Approximate values from a learned model for possibly hypothetical materials (not calculations).

[ML-r2SCAN+rVV10 with HSE06 band edges] cubic Ge(110) deposited on tetragonal K2UO4(001): valence offset (film less substrate) = 1.72 eV
[ML-r2SCAN on a learned potential's paths] trigonal Ba2CaO3 (P-3m1, no. 164), Ba diffusion via vacancies, ion charge: 2, path: the easiest: migration barrier = 1.06 eV
[ML-r2SCAN+rVV10] hexagonal MgB2(0001) deposited on rhombohedral NaNO3(0001) (remark: this method failed a lab check): work of separation = 4.08 J/m²
[ML-HSE06 + SOC] junction between InAlAs (In fraction 0.9375) and In0.25Al0.5Ga0.25Sb, (110) orientation, at the in-plane lattice constant of InAs (remark: this method failed a lab check): electron barrier from the first layer into the second = 1.18 eV
[ML-HSE06] tetragonal SrZrN2(101) surface (P4/nmm, no. 129), from the bulk band edges: ionization potential = 3.34 eV
[ML-r2SCAN] BaCo2P2 (P3221): predicted band gap = 0.00 eV
[ML-r2SCAN] cubic NaCu3Ti2Sb2O12 (Pn-3, no. 201), V_O^{0} defect, oxygen-rich environment: defect formation energy = 3.37 eV
[ML-r2SCAN+rVV10 with HSE06 band edges] film of tetragonal TaP(101) on rhombohedral NaInS2(10-14) (remark: this method failed a lab check): electron barrier = 0.41 eV
[ML-r2SCAN+rVV10 with HSE06 band edges] Sn(100)/single-layer MoSi2N4 (remark: this method failed a lab check): electron barrier = 0.44 eV
[ML-r2SCAN+rVV10] rhombohedral AgSnBr3(11-26) surface (R3c, no. 161): surface energy = 0.22 J/m²
[ML-r2SCAN] orthorhombic Sr3Al3Ga2F21(100) surface (P2_12_12_1, no. 19): ionization potential = 8.97 eV
[ML-r2SCAN+rVV10 with HSE06 band edges] cubic KBr(100) deposited on cubic ZrOS(100): valence offset (film less substrate) = -1.53 eV